Machine-learning estimates, not calculations

ML-predicted r2SCAN+rVV10 gives cubic FeNi₃(100)/hexagonal Ho(101̄0) a work per unit area to separate the interface into two free surfaces of 3.84 J m⁻². ML-predicted r2SCAN+rVV10 gives fcc Ac(100)/cubic Fe₃O₄(100) a work per unit area to separate the interface into two free surfaces of 2.33 J m⁻². ML-predicted r2SCAN+rVV10 gives hexagonal NbAu₂(112̄0)/trigonal Ta₂C(101̄0) a work per unit area to separate the interface into two free surfaces of 4.85 J m⁻². ML-predicted r2SCAN+rVV10 predicts that tetragonal ZnF₂(100)/tetragonal TeO₂(101) has a work per unit area to separate the interface into two free surfaces of 0.6 J m⁻². ML-predicted r2SCAN+rVV10 predicts that fcc Cu(110)/MoSi2-type TaNi₂(112) has a work per unit area to separate the interface into two free surfaces of 3.87 J m⁻². ML-predicted r2SCAN+rVV10 gives trigonal Nd₂O₂S(0001)/orthorhombic K₂PtS₂(011) a work per unit area to separate the interface into two free surfaces of 0.52 J m⁻². ML-predicted r2SCAN+rVV10 gives orthorhombic BaZnOS(010)/orthorhombic SrN₆(011) a work per unit area to separate the interface into two free surfaces of 0.8 J m⁻². ML-predicted r2SCAN+rVV10 gives hexagonal Co(101̄1)/bcc V(110) a work per unit area to separate the interface into two free surfaces of 5.67 J m⁻².